Estimated by a model fitted to DFT

When the Zn interstitial, q = 0 in C (diamond-cubic) is calculated with estimated r2SCAN, the diffusion barrier is 1.24 eV.

We ran ML-predicted HSE06 on Cl at a site normally held by Te immediately neighbouring the Fe_Cd substitutional defect in zinc-blende CdTe and found that its binding energy (positive if they attract) (Fermi level at mid-gap) is 0.25 eV.

When interstitial Sb atoms in the 0 charge state in α-Al2O3 is calculated with ML-predicted r2SCAN, the migration energy is 1.49 eV.

When the Ag_Si-Ag_Si pair in diamond cubic Si is calculated with surrogate HSE06, the binding energy (Fermi level at the conduction band's bottom) is 1.51 eV.

When a rhenium atom occupying a gallium site next to a Na_i interstitial in zinc-blende GaAs is calculated with ML-estimated HSE06 (remark: shallow levels aren't counted), the +1/0 transition level relative to the CBM (downward) is 0.42 eV.

When substitutional S on the Si site next to the N-on-C substitution in 3C-SiC (F-43m) is calculated with ML-estimated HSE06, the energy gain upon N_C(+1) + S_Si(0) → N_C–S_Si(+1) is 1.16 eV.

We ran ML-predicted HSE06 on a complex of La substituting for Hf and an interstitial Li atom at nearest-neighbour separation in HfO2 (Pca21) and found that its binding energy when E_F lies at the host's own trapped hole's level is -0.02 eV.

When Ar migration by the interstitial mechanism in HfSiO4 (I41/amd) (zircon-type, charge 0) is calculated with surrogate HSE06, the migration barrier is 0.13 eV.

We ran ML-r2SCAN on interstitial Mn atoms [0] in rutile SnO2 and found that its kinetic barrier to long-range diffusion is 0.36 eV.

We ran estimated HSE06 on Hf on Si's site next to Si on O's site in α-quartz SiO2 (P3221) (remark: shallow levels aren't counted) and found that its +4/+3 level, VBM-referenced is 0.96 eV.

When the Ca_W-Mo_W pair in bulk 2H-WSe2 is calculated with ML-estimated HSE06, the binding energy (positive if they attract) (Fermi level at the conduction band's bottom) is -0.12 eV.

We ran ML-predicted HSE06 on the Sc-on-Zr substitution and a single Zr vacancy side by side in monoclinic ZrO2 (P21/c) and found that its stabilization energy of the pair in Sc_Zr(-1) + v_Zr(0) → Sc_Zr–v_Zr(-1) is 0.22 eV.

When Al on Ga's site next to N on O's site in monoclinic Ga2O3 is calculated with estimated HSE06 (remark: shallow levels aren't counted), the energy of the +2/+1 transition above the valence band top is 1.05 eV.

When the 0 state of Pt in interstitial configuration in rhombohedral LaAlO3 is calculated with ML-predicted r2SCAN, the activation energy for migration is 1.41 eV.

When tantalum at a gallium site next to interstitial beryllium in wurtzite GaN is calculated with ML-estimated HSE06, the Fermi-level-dependent binding energy at mid-gap is -1.7 eV.

We ran ML-predicted r2SCAN on Be on Zn moving with a neighbouring V_Zn [-2] in zinc-blende ZnTe and found that its rate-limiting migration barrier is 1.46 eV.

When Ge on the In sublattice and substitutional Na on the Ga site on neighbouring sites in InGaZnO4 (P2/m) (an ordered alloy) is calculated with ML-predicted HSE06 (remark: shallow levels aren't counted), the position of the +1/0 level above the VBM is 0.51 eV.

We ran ML-HSE06 on Li occupying one W site adjacent to As substituting for W in bulk 2H-WS2 and found that its binding energy with pair and constituents neutral is 0.66 eV.

When W occupying one B site directly beside the O_N substitutional defect in cubic BN is calculated with surrogate HSE06, the binding energy (Fermi level at the conduction band's bottom) is 3.11 eV.

When a S atom occupying an O site paired with Ti at a La site in hexagonal La2O3 is calculated with estimated HSE06, the binding energy (positive if they attract) (S_O(0) + Ti_La(-1) → S_O–Ti_La(-1)) is 0.86 eV.

When interstitial As with charge +1 in bixbyite Y2O3 is calculated with surrogate r2SCAN, the diffusion barrier is 1.06 eV.

We ran ML-estimated HSE06 on an extra, interstitial C atom paired with a F interstitial in cuprite (Cu2O) (remark: shallow levels aren't counted) and found that its transition level above valence band (+1/0) is 0.97 eV.

We ran ML-estimated HSE06 on S at a Ge site next to a Se atom occupying a Si site in zinc-blende SiGe (F-43m) (an ordered alloy) and found that its complex binding energy, S_Ge(+1) + Se_Si(0) → S_Ge–Se_Si(+1) is 1.65 eV.

We ran ML-estimated r2SCAN on substitutional La on the Si sublattice diffusing with a Si vacancy in TiSi2 (C54) and found that its migration enthalpy is 2.09 eV.